Crystal; Symmetry; Method; Remark; Result
Ti3Au on O-terminated diamond(001); -; ML-r2SCAN with HSE06 band edges; this method failed a lab check; barrier height ΦBn 2.93 eV
Fe8SiGe3; P-43m; ML-PBEsol; -; bulk modulus 209 GPa
TiIr on AlGaN2(000-1); -; ML-r2SCAN with HSE06 band edges; this method failed a lab check; barrier height ΦBn 1.64 eV
Mg6Au5As; Immm, No. 71; ML-r2SCAN; -; bulk modulus 83 GPa